Estimated by a model fitted to DFT

ML-HSE06 run on bixbyite In2O3 (Ia-3), Te on O's site next to Zn on In's site finished: charge-conserving binding energy for Te_O(+2) + Zn_In(-1) → Te_O–Zn_In(+1) = 1.97 eV
ML-predicted HSE06 run on silicon, nearest-neighbour configuration of the S_Si substitutional defect and the Mn interstitial finished: binding energy (positive if they attract) (S_Si(+1) + Mn_i(+1) → S_Si–Mn_i(+2)) = 0.78 eV
ML-predicted HSE06 run on α-Al2O3, W on Al's site next to interstitial O finished: association energy for W_Al(0) + O_i(-2) → W_Al–O_i(-2) = 1.09 eV
ML-HSE06 run on zinc-blende ZnS (F-43m), C on S's site next to Ga on Zn's site finished: reaction energy gain for C_S(0) + Ga_Zn(+1) → C_S–Ga_Zn(+1) = 0.38 eV
surrogate HSE06 run on zinc-blende GaSb, interstitial Ni directly beside a vacancy on the Sb sublattice finished: neutral-state association energy = 0.77 eV
estimated HSE06 run on 4H-SiC (P63mc), Mg on Si's site next to interstitial Si finished: neutral-state association energy = 5.52 eV
ML-predicted HSE06 run on wurtzite BeO (P63mc), substitutional Mg on the Be site adjacent to the Sr-on-Be substitution finished: fixed-charge binding energy (q = 0) = 0.11 eV
surrogate HSE06 run on quartz-type GeO2, one H atom in an interstitial position next to a single La atom replacing Ge finished: Fermi-level-dependent binding energy at the host's own trapped hole's level = 0.09 eV